crystal & symmetry & case & method & remark & result \\
\hline
CuRuAg2 & P4/mmm & - & ML-DFT-r2SCAN & - & ħω_p 5.66 eV \\
tetragonal SrMg$_3$TiN$_4$ & I4$_1$/a & $\mathrm{Li_{Mg}}$ center & ML-r2SCAN with HSE06 band edges & further charges may be stable & charge-state transition level (0/−) referenced to the VBM 0.56 eV \\